Ti$_{3}$Al$_{0.41}$Ga$_{0.59}$ (RT): ML-estimated Debye temperature = 441 K